Estimates, from a fitted model

For each compound: ML-estimated static dielectric constant; ML-estimated enthalpy of formation from the elements [eV/atom]; ML-estimated highest optical mode frequency [meV]; ML-estimated volume per atom [Å³ per atom]; ML-estimated Debye temperature [kelvins]
FeSe₀.₆₂S₀.₃₈, 14.9 -0.43 42.9 18.0 230
Ba₂Ge₂NiO₇, 9.0 -2.40 107 16.1 360
MoV₂O₆, 35.7 -2.34 92.3 10.3 580
ScH₆BrS₄, 7.2 -0.67 316 16.9 230
NiSbF₃ [#15], 8.0 -1.94 62.0 14.3 310
PbSn₂CaO₆, 29.4 -2.10 92.1 13.0 450
Sr2CaGe2O7, 10.4 -2.78 105 15.2 400
NbMn₂LaO₆, 30.1 -2.85 92.6 12.4 430
Li₂O₉Te₃Zn₂, 10.3 -1.56 95.4 14.3 280
Ag₅InO₄, 10.4 -0.56 66.8 15.5 190
ZrBr4, 6.0 -1.58 35.6 33 130
EuNaKSbO₅, 12.0 -2.39 93.1 14.8 350
Na1.56K1.56TaO4, 8.9 -2.52 99.3 16.0 310
AuGaO₃, 9.5 -1.08 89.0 12.2 330
Mg₄GeN₄, 10.7 -0.87 96.9 12.0 660
La₄.₇₅Fe₀.₂₅Cu₆.₃₃S₇O₄, 20.0 -1.92 63.8 17.0 300
HgS3Si, 13.1 -0.59 76.6 23 200
ScMo3F21, 4.93 -2.74 107 15.0 220
CaHfGe₃O₉, 10.2 -2.61 114 13.5 420
CuH₂, 11.8 0.13 219 7.4 410
Ag₂CaV₂.₈P₁.₂O₁₂, 10.7 -2.25 136 13.0 370
TiBaAs₂O₈, 15.6 -2.32 121 14.5 390
potassium thioantimonite, 8.0 -1.14 40.4 30 200
Nd₀.₀₄Gd₀.₉₆N, 43.8 -1.76 46.6 15.6 430